Machine-learning estimates, not calculations

Compound & Functional & Remark & Ideal work of separation [J m-2] \\
\hline
cubic HfW$_2$(100)/grossite CaAl$_4$O$_7$(110) interface & surrogate r2SCAN+rVV10 & this method failed a lab check: work of separation & 2.72 \\
orthorhombic NbB(001)/hexagonal YCu$_5$(11$\bar{2}$1) interface & surrogate r2SCAN+rVV10 & - & 3.66 \\
pyrite-type RuTe$_2$(111)/rhombohedral SmSI(0001) interface & surrogate r2SCAN+rVV10 & - & 0.22 \\
Fm-3m ThN(111) on F-43m SiC(111)B & surrogate r2SCAN+rVV10 & this method failed a lab check: work of separation & 4.23 \\
Ca(001) on MoSi2(110) (molybdenum disilicide structure) & surrogate r2SCAN+rVV10 & this method has passed no lab check, and failed one on pairs that react & 1.95 \\
Pd(111)/YF$_3$(010) stack & surrogate r2SCAN+rVV10 & this method failed a lab check: a work of adhesion's change between two substrates & 0.52 \\
orthorhombic P(010)/rhombohedral RbLuO$_2$(10$\bar{1}$4) interface & surrogate r2SCAN+rVV10 & - & 0.44 \\
rhombohedral RbDyS$_2$(0001)/scheelite-type HfGeO$_4$(001) interface & surrogate r2SCAN+rVV10 & - & 0.28 \\
Ti(0001)/Si-ended Ti$_3$SiC$_2$(0001) stack & surrogate r2SCAN+rVV10 & this method has passed no lab check, and failed one on pairs that react & 4.74 \\
monoclinic Nb$_2$Se(001)/hexagonal SrAgP(10$\bar{1}$2) interface & surrogate r2SCAN+rVV10 & this method failed a lab check: work of separation & 1.01 \\
AlB2-type YSi$_2$(10$\bar{1}$0)/rhombohedral NaScO$_2$(10$\bar{1}$4) interface & surrogate r2SCAN+rVV10 & this method failed a lab check: work of separation & 0.73 \\
Im-3m Fe(110) on Fm-3m HfB12(100) & surrogate r2SCAN+rVV10 & - & 4.84 \\
tetragonal CoPt(001)/orthorhombic PtO$_2$(100) interface & surrogate r2SCAN+rVV10 & this method failed a lab check: work of separation & 3.75 \\
orthorhombic ZrSi(001)/γ-Sr$_2$GeSe$_4$(010) interface & surrogate r2SCAN+rVV10 & this method failed a lab check: work of separation & 0.92 \\
Sc(0001)/Ti-ended Ti$_2$AlC(0001) stack & surrogate r2SCAN+rVV10 & this method has passed no lab check, and failed one on pairs that react & 3.27 \\
face-centered cubic Ag(111)/trigonal ZrSe$_2$(0001) interface & surrogate r2SCAN+rVV10 & this method failed a lab check: work of separation & 0.81 \\
monoclinic Pd$_5$B$_2$(100)/tetragonal Ti$_3$Ge(101) interface & surrogate r2SCAN+rVV10 & - & 3.78 \\
Fm-3m Rh(110) on P63/mmc ScTe(10-13) & surrogate r2SCAN+rVV10 & - & 3.78 \\
P-3m1 SrMg2N2(0001) on P42/mnm GeO2(110) & surrogate r2SCAN+rVV10 & - & 1.57 \\
Ce(111)/W$_2$C(101) stack & surrogate r2SCAN+rVV10 & this method has passed no lab check, and failed one on pairs that react & 3.98 \\
tetragonal ScPO$_4$(100)/tetragonal TeO$_2$(110) interface & surrogate r2SCAN+rVV10 & - & 0.61 \\
orthorhombic SrZrO$_3$(010)/pyrite-type RuSe$_2$(100) interface & surrogate r2SCAN+rVV10 & - & 0.77 \\
Pm-3m Pd3Sn(110) on C2/m Pt3Si(11-1) & surrogate r2SCAN+rVV10 & - & 3.23 \\
hexagonal YGa$_2$(10$\bar{1}$1)/fcc Cu(100) interface & surrogate r2SCAN+rVV10 & - & 2.53 \\
cubic LaMg$_2$(111)/cubic La(110) interface & surrogate r2SCAN+rVV10 & - & 1.92 \\
I41/a SrMoO4(101) on R-3c Ga2O3(01-12) & surrogate r2SCAN+rVV10 & - & 0.99 \\
Pm-3m LaMg(100) on P63/mcm Hf5Ge3(0001) & surrogate r2SCAN+rVV10 & - & 2.33 \\
bcc K(110)/tetragonal TiGa$_3$(101) interface & surrogate r2SCAN+rVV10 & - & 1.07 \\
cubic TmAu(111)/rhombohedral Bi$_2$GeTe$_4$(0001) interface & surrogate r2SCAN+rVV10 & this method failed a lab check: work of separation & 1.78 \\
cubic Laves phase ZrW$_2$(110)/orthorhombic In$_4$Te$_3$(010) interface & surrogate r2SCAN+rVV10 & this method failed a lab check: work of separation & 2.09 \\
Fm-3m ErAs(100) on I-4 ZnAl2Se4(001) & surrogate r2SCAN+rVV10 & this method failed a lab check: work of separation & 0.94 \\
Fm-3m LaN(100) on R-3m Bi2Te2Se(0001) & surrogate r2SCAN+rVV10 & - & 0.61 \\